Crystal & Symmetry & System & Theory & ΔE for site exchange of a nearby atom pair [eV] \\
\hline
Y3GaAl2 & P-3m1 & interchange of one Ga atom and one Al atom, charge: 0 & ML-r2SCAN & 0.05 \\
Th3Cr10N7 & R-3m & interchange of one Th atom and one Cr atom, charge: 0 & ML-r2SCAN & 2.69 \\
ScIn2Se4 & P21/m & interchange of one In atom and one Sc atom, charge: 0 & ML-r2SCAN & 0.56 \\
Ti5S4 & I4/m & interchange of one S atom and one Ti atom, charge: 0 & ML-r2SCAN & 4.65 \\
ZnHfO3 & R-3 & interchange of one Hf atom and one Zn atom, charge: 0 & ML-r2SCAN & 0.68 \\
La5Sc4Au4 & I4/m & interchange of one Au atom and one Sc atom, charge: 0 & ML-r2SCAN & 1.07 \\
V3Zn & Pm-3n & Zn and V on each other's sites, charge: 0 & ML-r2SCAN & 0.54 \\
PdV & P63/mmc & interchange of one V atom and one Pd atom, charge: 0 & ML-r2SCAN & 0.98 \\
Nb6InSn & Amm2 & interchange of one Sn atom and one In atom, charge: 0 & ML-r2SCAN & -0.01 \\
Sr3Si2O7 & P21/c & Sr and Si on each other's sites, charge: 0 & ML-r2SCAN & 6.07 \\
ScTeO4 & C2 & interchange of one Sc atom and one Te atom, charge: 0 & ML-r2SCAN & 0.99 \\
SrCaTiGeO6 & Pc & interchange of one Sr atom and one Ge atom, charge: 0 & ML-r2SCAN & 4.94 \\